Within ML-hybrid DFT (HSE06), O30H18Ge6 in P-1, no. 2 is found to have a predicted Eg of 4.98 eV. Within ML-hybrid DFT (HSE06), SrLaAm3Ge3O13 in P63, no. 173 is found to have a predicted Eg of 3.13 eV. H19C16SNO7 in P63/m, no. 176 was studied in ML-hybrid DFT (HSE06), where its predicted Eg equals 4.18 eV. Ba2MgAu6 in P-3m1, no. 164 was studied in ML-hybrid DFT (HSE06), where its predicted Eg equals 0.00 eV.